Output of a DFT surrogate for materials that may not exist (not calculations):

orthorhombic PaNbO5 (Pnma) by ML-r²SCAN -> predicted band gap 3.03 eV